Machine-learning estimates for known or invented materials (not simulated directly)

Task: estimate the ML-DFT (r2SCAN) result for one ruthenium and one silver atom with their lattice sites swapped in Ag1 Ru2 Y4 (space group R-3m, no. 166) (charge: 0).
Answer: swap energy ΔE_swap for two nearby atoms 0.18 eV

Task: estimate the ML-DFT (r2SCAN) result for amorphous Ni55Al25Sn15Ti5 oxide (remark: a learned potential made the glass).
Answer: dielectric constant κ (static) 12.4